Machine-learning estimates for materials that may not exist (not simulated directly):

compound	symmetry	functional	estimated min. direct gap [eV]
Li2Sr3PuS6	R3c	ML-HSE	1.82